Estimates, from a fitted model

# ML-estimated band gap [electronvolts]; ML-estimated formation energy [eV per atom]; ML-estimated linear thermal expansion coefficient [10⁻⁶/K]; ML-estimated shear modulus [GPa]; ML-estimated bulk modulus [GPa]
SbAs2C3SCl10, 3.09 -0.38 30.6 4.53 9.5
NaGaS1.41Se0.59, 3.18 -1.1 17.1 13.9 34.8
EuMn0.5Fe0.5O3, 1.40 -2.7 10.0 69 167
NaHoGeS4, 3.03 -1.4 14.0 18.0 37.0
CsDyMgS3, 3.59 -2.0 17.9 19.9 33.6
NaNbS2O7, 3.52 -1.9 20.6 20.9 29.7
Nd2ZnRuO6, 0.92 -2.6 9.8 52 165
Ba2ScInTe5, 1.23 -1.4 13.8 16.9 31.9
Sb4Te2Au2Se7, 0.72 -0.18 16.9 14.3 30.9
Y2MnNiO5, 2.11 -2.9 10.5 68 148
In0.6TeGe0.4, 0.62 -0.29 15.7 15.8 33.2
Li6ZnSe4 (P63mc), 3.56 -1.3 21.8 24.4 39.3
Ni3Te2F2, 1.02 -1.0 16.5 23.7 62
Sc0.99Ho0.01NbO4, 4.80 -3.4 5.2 70 190
BaHgTe2, 1.08 -1.1 16.6 15.2 30.2
NiS0.8Se0.2, 0.18 -0.47 14.5 48.7 109
C3.97Cl0.03H19Cs19Hg7N4Se19 (Cmcm), 2.10 -0.59 27.8 7.0 14.6
Ba0.3Ca0.7MnO3, 1.86 -2.6 11.0 80 137
Cd2(SeO4)(OH)2 (C2/c), 3.96 -1.2 11.5 21.4 57
YPH4Se6 (Pbca), 2.26 -0.52 19.4 9.1 18.4
PdAlBr4, 2.69 -1.0 24.1 6.4 11.8
Cs4K6SiGe3Se13, 2.36 -1.1 30.4 7.1 15.5
Ge0.1Si0.9Sn, 0.78 0.03 4.9 36.9 64
As1.84P0.16Te3O11 (P-1), 3.91 -1.3 12.3 28.4 44.2
SrGa2SnSe6, 2.04 -1.0 11.4 17.7 35.3
KSr2Nb3O10, 3.36 -3.1 11.2 58 99
Na8PbO6, 2.70 -1.5 24.3 33.2 57
K0.1Tl0.9I, 2.67 -0.73 33.6 7.4 16.4
CaDyBi4ClO8, 2.81 -2.0 13.1 32.8 66
Ag3SBr0.3I0.7, 1.01 -0.20 21.4 11.0 44.1
La3ReS8, 1.27 -1.7 10.5 28.6 64
GdAgPbS3, 1.80 -1.2 13.2 26.0 54